Surrogate-model predictions

estimated r2SCAN+rVV10 predicts that Pm-3m ZrRh3(111) on P63/mmc CrSb(0001) has a work of separation W<sub>sep</sub> of 3.21 J/m².

estimated r2SCAN+rVV10 predicts that NbO(110) on top of ZrSi(001) has a work of separation W<sub>sep</sub> of 2.11 J/m².

estimated r2SCAN+rVV10 predicts that YCuO<sub>2</sub>(11-20) on top of BaPdS<sub>2</sub>(110) has a work of separation W<sub>sep</sub> of 1.25 J/m².

estimated r2SCAN+rVV10 gives TaN(10-11) [P-6m2] on top of hexagonal CdSe(0001)A (remark: this method failed a lab check: work of separation) a work of separation W<sub>sep</sub> of 2.7 J/m².

estimated r2SCAN+rVV10 predicts that Pm-3m Ti3InN(100) on Pmmn Cu3Sn(021) has a work of separation W<sub>sep</sub> of 2.53 J/m².

estimated r2SCAN+rVV10 predicts that Nb<sub>3</sub>Se<sub>4</sub>(10-10) on top of Nb<sub>3</sub>Pt(100) has a work of separation W<sub>sep</sub> of 2.15 J/m².

estimated r2SCAN+rVV10 predicts that Sc(0001) on a TiAl-terminated Ti<sub>3</sub>AlC(111) substrate (remark: this method has passed no lab check, and failed one on pairs that react) has a work of separation W<sub>sep</sub> of 3.31 J/m².

estimated r2SCAN+rVV10 gives In(101) on a Ca-terminated CaTiO<sub>3</sub>(010) substrate (remark: this method failed a lab check: a work of adhesion's change between two substrates) a work of separation W<sub>sep</sub> of 0.56 J/m².

estimated r2SCAN+rVV10 gives YSF(0001) on top of NaBr(100) a work of separation W<sub>sep</sub> of 0.48 J/m².

estimated r2SCAN+rVV10 gives ThP(100) on top of TaO<sub>2</sub>(110) a work of separation W<sub>sep</sub> of 1.5 J/m².

estimated r2SCAN+rVV10 gives P-3m1 Ni2In3(0001) on Cmcm ZrSi(001) a work of separation W<sub>sep</sub> of 1.99 J/m².

estimated r2SCAN+rVV10 predicts that I41md TaP(103) on Fm-3m HfN(100) has a work of separation W<sub>sep</sub> of 2.34 J/m².